ML estimates for known or invented materials:

Q: What does ML-r²SCAN with HSE06 band edges give for a substitutional P impurity at the Si site in Ag4 Cd1 S7 Si2 [#9] (remark: further charges may be stable)?
A: The (1+/0) level relative to the valence band maximum is 1.42 eV.

Task: estimate the ML-hybrid DFT (HSE06) result for P vacancy in MgZrAsP [Cc] (remark: further charges may be stable).
Answer: (1+/0) level relative to the valence band maximum 0.84 eV

Q: What does ML-r²SCAN with HSE06 band edges give for W on Ta's site in ZnTa2O6 [P42/mnm] (remark: further charges may be stable)?
A: The (1+/0) level relative to the valence band maximum is 3.21 eV.

Q: What does ML-hybrid DFT (HSE06) give for Ge on Au's site in Au2CdGeS4 [I-42m] (remark: further charges may be stable)?
A: The (1+/0) level relative to the valence band maximum is 1.02 eV.

Task: estimate the ML-r²SCAN with HSE06 band edges result for a vacant Ca site in Ca1 F4 Mg1 [#88] (remark: further charges may be stable).
Answer: (1+/0) level relative to the valence band maximum 1.16 eV

Q: What does ML-DD-RSH-CAM give for a Ca interstitial in Ca3 F3 N1 [#11] (remark: further charges may be stable)?
A: The (1+/0) level relative to the valence band maximum is 4.25 eV.

Task: estimate the ML-r²SCAN+rVV10 with HSE06 band edges result for B on C's site in Sc2CF2 [P-3m1] (remark: further charges may be stable).
Answer: (1+/0) level relative to the valence band maximum 0.55 eV

Task: estimate the ML-hybrid DFT (HSE06) result for a substitutional F impurity at the O site in Li7 O6 Ta1 [#146] (remark: further charges may be stable).
Answer: (1+/0) level relative to the valence band maximum 5.23 eV

Task: estimate the ML-r²SCAN with HSE06 band edges result for B vacancy in La2YB3Pd2O13 [C2/m] (remark: further charges may be stable).
Answer: (1+/0) level relative to the valence band maximum 1.09 eV

Task: estimate the ML-hybrid DFT (HSE06) result for interstitial O in Rb2(OH)I [P4mm] (remark: further charges may be stable).
Answer: (1+/0) level relative to the valence band maximum 0.79 eV

Q: What does ML-hybrid DFT (HSE06) give for a substitutional In impurity at the Cd site in Cd1 O1 [#57] (remark: further charges may be stable)?
A: The (1+/0) level relative to the valence band maximum is 1.20 eV.

Q: What does ML-hybrid DFT (HSE06) give for a substitutional Cu impurity at the Mg site in Mg3 O4 Zn1 [#47] (remark: further charges may be stable)?
A: The (1+/0) level relative to the valence band maximum is 0.83 eV.

Task: estimate the ML-hybrid DFT (HSE06) result for a substitutional Si impurity at the vanadium site in O9 Se2 V2 [#14] (remark: further charges may be stable).
Answer: (1+/0) level relative to the valence band maximum 1.22 eV

Q: What does ML-hybrid DFT (HSE06) give for interstitial O in GdCu2O4 [C2/c] (remark: further charges may be stable)?
A: The (1+/0) level relative to the valence band maximum is 0.54 eV.

Task: estimate the ML-hybrid DFT (HSE06) result for a S interstitial in Cd2 S1 Te1 [#156] (remark: further charges may be stable).
Answer: (1+/0) level relative to the valence band maximum 0.09 eV

Q: What does ML-r²SCAN with HSE06 band edges give for a substitutional Cr impurity at the Nb site in tetragonal LaNbO₄ (remark: further charges may be stable)?
A: The (1+/0) level relative to the valence band maximum is 2.51 eV.

Task: estimate the ML-hybrid DFT (HSE06) result for a substitutional Br impurity at the Se site in F1 Se1 Y1 [#11] (remark: further charges may be stable).
Answer: (1+/0) level relative to the valence band maximum 3.04 eV

Q: What does ML-r²SCAN with HSE06 band edges give for an O antisite on the P site in O7 P2 Th1 [#63] (remark: further charges may be stable)?
A: The (1+/0) level relative to the valence band maximum is 2.07 eV.

Task: estimate the ML-DD-RSH-CAM result for Pb on Cd's site in MgCdSe2 [P3m1] (remark: further charges may be stable).
Answer: (1+/0) level relative to the valence band maximum 1.33 eV

Task: estimate the ML-r²SCAN with HSE06 band edges result for Bi on Pb's site in CaPbO3 [P-1] (remark: further charges may be stable).
Answer: (1+/0) level relative to the valence band maximum 1.90 eV

Q: What does ML-r²SCAN with HSE06 band edges give for a Hg interstitial in Hf1 Hg1 S3 [#62] (remark: further charges may be stable)?
A: The (1+/0) level relative to the valence band maximum is 1.72 eV.

Q: What does ML-hybrid DFT (HSE06) give for interstitial O in Mg5BeO6 [C2/m] (remark: further charges may be stable)?
A: The (1+/0) level relative to the valence band maximum is 0.69 eV.

Task: estimate the ML-r²SCAN+rVV10 with HSE06 band edges result for a vacant Te site in Bi1 Gd1 Te3 [#166] (remark: further charges may be stable).
Answer: (1+/0) level relative to the valence band maximum 0.74 eV

Task: estimate the ML-hybrid DFT (HSE06) result for a substitutional Zr impurity at the Y site in O10 Si3 Sr1 Y2 [#2] (remark: further charges may be stable).
Answer: (1+/0) level relative to the valence band maximum 5.54 eV